According to ML-r²SCAN, BeCoLi₄Se₄ in P1, no. 1 has a lead of parallel spins over the best other order of -23 meV per magnetic atom. According to ML-r²SCAN, GaCaCsF₆ in P312, no. 149 has a distance to the next valence band of 0.005 eV. At the ML-r²SCAN level, Ba2Sr8Ni in P-1 shows a reflectance (550 nm) of 61.9 %. At the ML-r²SCAN level, Zr₂YLaS₆ in C2/m, no. 12 shows a density of 4.24 g/cm³.